Approximate values from a learned model for possibly hypothetical materials

formula	space group	system	functional	remark	result
Tc₂HgYO₈	P3̄m1	-	ML-r2SCAN+rVV10	-	bulk modulus B_0 33.0 GPa
AgBa₆S₅	P2₁/m	-	ML-r2SCAN+rVV10	-	G 20.3 GPa
Fe₄YDy (110)	F4̄3m	-	ML-r²SCAN	-	specific surface energy 1.56 J/m^2
Al₁₄Ca₁₁O₃₂	C2	V(O)	ML-HSE	further charges may be stable	(1+/0) thermodynamic transition level above the valence band edge 3.33 eV
TaPuC (101)	P4/nmm	-	ML-r²SCAN	-	E_vac − E_F 2.98 eV
Fm3̄m Ar(100) on a Fd3̄m Ge(110) substrate	-	-	ML-r2SCAN+rVV10	this method failed a lab check	W_sep 0.12 J/m^2
Na2FeC2	Ibam	(121) surface	ML-GGA-PBEsol	-	E_vac − E_F 2.48 eV
AcTlSiS₄	P2₁	-	ML-r2SCAN+rVV10	-	m_e* 0.98 mₑ
NbZr on top of a-SiO₂	-	-	ML-r²SCAN	a learned potential made the glass; this method failed a lab check	effective work function 3.74 eV
Se₂BrCl	C2/m	-	ML-r2SCAN+rVV10	-	mean κ_lat at 300 K with no phonon–isotope scattering (r2SCAN phonon BTE) 1.00 W/mK
bilayer In2Si2O5(OH)4 (group 1)	-	-	ML-r2SCAN+rVV10	this method failed a lab check	work of separation W_sep 0.426 J/m^2
CuRhAs (001)	P4/nmm	-	ML-r²SCAN	-	E_vac − E_F 4.66 eV
Cs₄NCl₃ (201̄)	P2₁	-	ML-r2SCAN+rVV10	-	specific surface energy 0.20 J/m^2
Se₀.₄₇As₀.₃₄Si₀.₁₃Ge₀.₀₆ glass	-	-	ML-r2SCAN+D3	a learned potential made the glass	formation energy E_f -0.13 eV/atom
P6/mmm ScB₂(112̄0)/R3̄c TeO₃(0001) contact, coincidence cell 2	-	-	ML-r2SCAN+rVV10 with HSE06 band edges	this method failed a lab check	Schottky barrier Φ_n -0.28 eV
EuLiSi	Pnma	neutral Li vacancy, Li-rich	ML-r²SCAN	-	defect formation energy 1.32 eV
Pd3Pt	Pm-3m	(110) surface	ML-r²SCAN	-	E_vac − E_F 4.96 eV
Ca₃CsSiAs	C2/m	-	ML-r2SCAN+rVV10	-	average linear thermal expansion coefficient at 300 K 16.4 10⁻⁶/K
YSr₄CsAs₄	Pmn2₁	-	ML-r²SCAN	-	predicted bandgap 1.41 eV
Sn₄Rh₂Sr	Pnma	-	ML-r²SCAN	-	bulk modulus B_0 87 GPa
amorphous Si74Ta26 oxynitride with 35% N	-	-	ML-r²SCAN	a learned potential made the glass	predicted E_gap (incl. tail states) 2.37 eV
Te₀.₅₈S₀.₂₆Ga₀.₁Si₀.₀₆ glass	-	-	ML-HSE	a learned potential made the glass	predicted electronic gap not counting tail states 1.45 eV
amorphous Ca68Mg19La13	-	-	ML-r²SCAN	a learned potential made the glass	material density 2.20 g cm⁻³
Mg(OH)Cl	P4/mcc	-	ML-r2SCAN+rVV10	-	bulk modulus B_0 45.6 GPa